ML-r2SCAN+U gives Ni$_2$TiF$_8$ (space group C2/m) a Debye sound velocity v$_D$ of 3.33 km/s.
ML-r2SCAN gives Hf$_2$Mg$_3$Mn$_2$In (space group C2/m) a Debye sound velocity v$_D$ of 2.67 km/s.
ML-r2SCAN predicts that Sc4Ni5In (space group P4/mmm) has a Debye sound velocity v$_D$ of 3.10 km/s.
ML-r2SCAN gives CeVMo (space group Pm) a Debye sound velocity v$_D$ of 2.20 km/s.
ML-r2SCAN+rVV10 predicts that Ca(HSeO4)2·H2O (space group P21/c) has a Debye sound velocity v$_D$ of 2.73 km/s.
ML-r2SCAN gives Mn4Fe2In5 (space group P2/m) a Debye sound velocity v$_D$ of 2.67 km/s.
ML-r2SCAN predicts that BaCo$_5$P$_3$ (space group Pnma) has a Debye sound velocity v$_D$ of 3.73 km/s.
ML-r2SCAN+U predicts that MnHf(SO4)3 (space group R3c) has a Debye sound velocity v$_D$ of 2.95 km/s.
ML-r2SCAN predicts that Sc$_4$TiAl$_3$ (space group I4/mmm) has a Debye sound velocity v$_D$ of 4.27 km/s.
ML-r2SCAN+rVV10 predicts that Ga$_2$Ta$_3$Se$_6$ (space group R32) has a Debye sound velocity v$_D$ of 2.10 km/s.
ML-r2SCAN gives BaInO(BO$_3$) (space group Ccc2) a Debye sound velocity v$_D$ of 2.47 km/s.
ML-r2SCAN gives Sr$_4$CaLa$_3$ (space group Pmmm) a Debye sound velocity v$_D$ of 1.88 km/s.
ML-r2SCAN gives MnFe2Pt9 (space group P4/mmm) a Debye sound velocity v$_D$ of 2.57 km/s.
ML-r2SCAN gives Mg5Ga4Al (space group P4/mmm) a Debye sound velocity v$_D$ of 2.89 km/s.
ML-r2SCAN predicts that Cu2In2Se3S (space group C2) has a Debye sound velocity v$_D$ of 2.36 km/s.
ML-r2SCAN gives ClSi (space group Pnma) a Debye sound velocity v$_D$ of 2.32 km/s.
ML-r2SCAN gives Sn$_3$Cd$_3$O (space group Fd$\bar{3}$m) a Debye sound velocity v$_D$ of 1.60 km/s.
ML-r2SCAN gives Ca2Zn12GePd6 (space group P42/mnm) a Debye sound velocity v$_D$ of 2.12 km/s.
ML-r2SCAN predicts that Nb$_3$RhAuIn$_3$ (space group P$\bar{6}$) has a Debye sound velocity v$_D$ of 2.68 km/s.
ML-r2SCAN gives Na$_5$Ti$_2$Si$_2$O$_9$(VO$_4$) (space group Cmm2) a Debye sound velocity v$_D$ of 4.10 km/s.
ML-r2SCAN gives Ba$_2$Rh$_{15}$O$_{32}$ (space group R$\bar{3}$) a Debye sound velocity v$_D$ of 3.32 km/s.
ML-r2SCAN predicts that Bi3PdO7 (space group C2221) has a Debye sound velocity v$_D$ of 2.79 km/s.
ML-r2SCAN predicts that Fe$_3$Pt$_8$ (space group C2/c) has a Debye sound velocity v$_D$ of 2.31 km/s.
ML-r2SCAN predicts that TiNiPd$_2$ (space group Pmmn) has a Debye sound velocity v$_D$ of 3.01 km/s.